Estimated by a model fitted to DFT

Q: What does ML-r2SCAN give for I_Ge with a neighbouring V_Ge [+1] in Ge [Fd-3m] (diamond-cubic)?
A: The migration energy is 1.34 eV.

Q: What does ML-HSE06 give for Lu_int carrying total charge +3 in SiO2 (α-quartz)?
A: The hopping barrier for long-range diffusion is 0.79 eV.

Q: What does ML-predicted HSE06 give for interstitial S atoms, q = +2 in Cu2O [Pn-3m] (cuprite)?
A: The migration enthalpy is 0.98 eV.

Q: What does ML-predicted r2SCAN give for Mo in interstitial configuration in charge state +1 in rutile GeO2?
A: The diffusion barrier is 1.67 eV.

Q: What does ML-predicted HSE06 give for mobile interstitial Zr in the +4 charge state in La2O3 [P-3m1] (hexagonal)?
A: The migration energy is 1.68 eV.

Q: What does ML-predicted HSE06 give for the +1 state of Na on Si moving with a neighbouring V_Si in 4H-SiC?
A: The energy barrier for diffusion (excluding formation) is 5.4 eV.

Q: What does ML-r2SCAN give for Re_i [+2] in zinc-blende BAs?
A: The migration barrier is 2.19 eV.

Q: What does ML-estimated r2SCAN give for interstitial Sn in charge state +2 in CdTe [F-43m] (zinc-blende)?
A: The activation energy for migration is 0.85 eV.